ML estimates for known or invented materials (not calculations).

When a V$_\text{O}$ center in LiLu(CO$_3$)$_2$ in R$\bar{3}$, No. 148 (in the growth that favours it most) is calculated with ML-r2SCAN with HSE06 band edges (remark: further charges may be stable), the defect formation energy at mid-gap is 2.5 eV. When a NaTmS$_2$ (0001) [R$\bar{3}$m]/CaI$_2$ (0001) [P$\bar{3}$m1] stack is calculated with ML-r2SCAN+rVV10 with HSE06 band edges (remark: 4f levels left out), the valence band offset ΔE$_v$ (positive if lower in CaI$_2$) is 3.0 eV.